{"compound": "melt-quenched amorphous Hf0.89Lu0.08Ti0.03O1.96", "method": "ML-r²SCAN with HSE06's shift", "remark": "a learned potential made the glass; this method failed a lab check", "predicted E_Tauc [eV]": 4.8}
{"compound": "amorphous Sc90Y10 oxide", "method": "ML-r²SCAN with HSE06's shift", "remark": "a learned potential made the glass; this method failed a lab check", "predicted E_Tauc [eV]": 5.4}
{"compound": "melt-quenched amorphous Se0.64Te0.32As0.04", "method": "ML-r²SCAN with HSE06's shift", "remark": "a learned potential made the glass; this method failed a lab check", "predicted E_Tauc [eV]": 0.9}
{"compound": "melt-quenched amorphous As0.73In0.27", "method": "ML-r²SCAN with HSE06's shift", "remark": "a learned potential made the glass; this method failed a lab check", "predicted E_Tauc [eV]": 0.8}
{"compound": "amorphous In29Sn14Te57", "method": "ML-r²SCAN with HSE06's shift", "remark": "a learned potential made the glass; this method failed a lab check", "predicted E_Tauc [eV]": 0.7}
{"compound": "melt-quenched amorphous In0.5Zn0.29W0.21O1.67", "method": "ML-r²SCAN with HSE06's shift", "remark": "a learned potential made the glass; this method failed a lab check", "predicted E_Tauc [eV]": 3.3}
{"compound": "amorphous Te84Y16 oxynitride with 41% N", "method": "ML-r²SCAN with HSE06's shift", "remark": "a learned potential made the glass; this method failed a lab check", "predicted E_Tauc [eV]": 2.7}
{"compound": "melt-quenched amorphous Hf0.72Si0.15Zr0.13O2", "method": "ML-r²SCAN with HSE06's shift", "remark": "a learned potential made the glass; this method failed a lab check", "predicted E_Tauc [eV]": 5.5}
{"compound": "melt-quenched amorphous La0.41Al0.31Si0.28O1.64", "method": "ML-r²SCAN with HSE06's shift", "remark": "a learned potential made the glass; this method failed a lab check", "predicted E_Tauc [eV]": 6.2}
{"compound": "amorphous Zn55W34Si11 oxide", "method": "ML-r²SCAN with HSE06's shift", "remark": "a learned potential made the glass; this method failed a lab check", "predicted E_Tauc [eV]": 4.2}
{"compound": "melt-quenched amorphous tungsten oxynitride (N/(N+O) = 0.43)", "method": "ML-r²SCAN with HSE06's shift", "remark": "a learned potential made the glass; this method failed a lab check", "predicted E_Tauc [eV]": 3.0}
{"compound": "melt-quenched amorphous Si0.43Zr0.42Al0.15O1.93", "method": "ML-r²SCAN with HSE06's shift", "remark": "a learned potential made the glass; this method failed a lab check", "predicted E_Tauc [eV]": 5.6}
{"compound": "melt-quenched amorphous zirconium strontium silicon oxynitride (Sr/(Zr+Sr+Si) = 0.43, Si/(Zr+Sr+Si) = 0.06, N/(N+O) = 0.12)", "method": "ML-r²SCAN with HSE06's shift", "remark": "a learned potential made the glass; this method failed a lab check", "predicted E_Tauc [eV]": 4.1}
{"compound": "melt-quenched amorphous S0.73B0.27", "method": "ML-r²SCAN with HSE06's shift", "remark": "a learned potential made the glass; this method failed a lab check", "predicted E_Tauc [eV]": 2.9}
{"compound": "melt-quenched amorphous Y0.62P0.28Si0.1O1.83", "method": "ML-r²SCAN with HSE06's shift", "remark": "a learned potential made the glass; this method failed a lab check", "predicted E_Tauc [eV]": 6.3}
{"compound": "melt-quenched amorphous Si0.6Al0.22Hf0.18O1.89", "method": "ML-r²SCAN with HSE06's shift", "remark": "a learned potential made the glass; this method failed a lab check", "predicted E_Tauc [eV]": 6.3}